Surrogate-model predictions for possibly hypothetical materials

AgCr2Se [P-3m1, no. 164] / ML-DFT-r2SCAN / elastic constant (C13) 38 GPa